the SrZr0.5Sn0.5O3/BaSnO3 heterojunction, pseudomorphic on PbSnO3(001) was studied in an ML model of a dielectric-dependent hybrid + spin-orbit coupling (remark: this method failed a lab check), where its VBO (SrZr0.5Sn0.5O3 relative to BaSnO3) equals -0.1 eV.